Formula  Symmetry  System  Theory  Remark  Result
Al4GeSb2Te3S7 (101) surface  No. 121  -  ML-r2SCAN+rVV10  -  surface energy γ 0.42 J m-2
La2GeSi2  No. 12  -  ML-DFT-PBEsol  -  electron-phonon resistivity at 300 K 59 μΩ cm
Ag2HgGeTe2Se2  No. 5  -  ML-G0W0 with spin-orbit coupling  -  estimated VBM–CBM gap 0.46 eV
YAuGe (0001) surface  No. 189  -  ML-DFT-r2SCAN  -  vacuum work function 3.74 eV
CaCoV4O12  No. 1  -  ML-r2SCAN+U  -  m_h* 11.4 m₀
ordered Mg0.8Cd0.2Te  No. 17  -  ML-DFT-r2SCAN  -  formation enthalpy -0.94 eV/atom
Ru2Pt9Al  P4/mmm  -  ML-DFT-r2SCAN  -  formation enthalpy -0.21 eV/atom
a-SiNOH (atomic ratio Si:N:O:H = 28:15:4:53, ρ = 2.348 g/cm³)  -  -  ML-DFT-r2SCAN  a learned potential made the glass  static k value 7.04
P4/mmm Sr2Nb5O9(001) on P-4m2 InGaAs2(001) [zincblende (100)]  -  -  ML-r2SCAN+rVV10  this method failed a lab check  work of separation W_sep 1.20 J m-2
Mg2Al2S5 (10-12) surface  No. 164  -  ML-r2SCAN+rVV10  -  ionisation energy 5.77 eV
Nb3VMoTe10  No. 160  -  ML-r2SCAN+rVV10  -  estimated VBM–CBM gap 0.00 eV
Sc4TiAs5  I4/m  -  ML-DFT-PBEsol  -  G 65 GPa
Sr3NF3  No. 11  Se_N defect  ML-DFT-HSE06  further charges may be stable  donor level (+1/0) above E_v 2.85 eV
Li6CaTe4  P4132  -  ML-DFT-r2SCAN  -  G 16.9 GPa
WIrAl  No. 216  -  ML-DFT-r2SCAN  -  estimated VBM–CBM gap 0.00 eV
Ca15ClGe16N32  No. 82  neutral V_N defect, N-rich regime  ML-DFT-r2SCAN  -  E_f -0.31 eV
PtN2Se2  No. 12  V_Se defect  ML-DD-RSH-CAM  further charges may be stable  acceptor level (0/-1) above E_v 1.58 eV
PbCd2Br6  No. 148  -  ML-r2SCAN+rVV10  -  B_0 18.2 GPa
ScCuSb (11-23) surface  No. 160  -  ML-RPBE  -  energy of oxygen adsorption with the revised Perdew–Burke–Ernzerhof (RPBE) functional -2.08 eV
fcc Au(111)/cubic KMgF3(100) Schottky contact, coincidence cell 3  -  -  ML-r2SCAN+rVV10 with HSE06 band edges  this method failed a lab check  n-type Schottky barrier 5.09 eV
a-SbTeS (atomic ratio Sb:Te:S = 14:16:70)  -  -  ML-r2SCAN+D3  a learned potential made the glass  per-atom formation energy 0.01 eV/atom
Na8P2Se  No. 12  -  ML-r2SCAN+rVV10  -  estimated VBM–CBM gap 0.92 eV
LiCu3ZrSe4  No. 215  -  ML-DFT-HSE06  -  estimated VBM–CBM gap 2.64 eV
fcc Ag(100)/cubic Rb2O(100) Schottky contact  -  -  ML-r2SCAN+rVV10 with HSE06 band edges  this method failed a lab check  n-type Schottky barrier 2.17 eV
Si0.71875Ge0.25Sn0.03125/Si heterojunction on a (001) Ge substrate  -  -  ML-HSE06 + SOC  this method failed a lab check  valence-band offset (Si0.71875Ge0.25Sn0.03125 minus Si) 0.13 eV
amorphous As85W15 oxynitride with 59% N  -  -  ML-r2SCAN+rVV10  a learned potential made the glass  ρ 5.02 g cm⁻³
Fm-3m Li2Te(110) on C2/c BiVO4(11-1)  -  -  ML-r2SCAN+rVV10 with HSE06 band edges  -  valence-band offset (Li2Te minus BiVO4) 2.18 eV
GaAs/Al0.25Ga0.75As on AlAs0.5625P0.4375(001)  -  -  ML-HSE06 + SOC  this method failed a lab check  valence-band offset (GaAs minus Al0.25Ga0.75As) 0.15 eV
Zr3Cr4FeP4  No. 1  -  ML-DFT-r2SCAN  -  electron-phonon resistivity at 300 K 122 μΩ cm
ZrSi/Ge(100) stack  -  -  ML-DFT-r2SCAN  -  interface energy E_int 0.89 J m-2
Sr4SiSe2  P21/m  -  ML-DFT-HSE06  -  estimated VBM–CBM gap 0.32 eV
Dy6Ge3WSe3O15  No. 146  -  ML-DFT-r2SCAN  without LO-TO splitting  maximum zone-center phonon frequency (no LO-TO splitting) 857 cm-1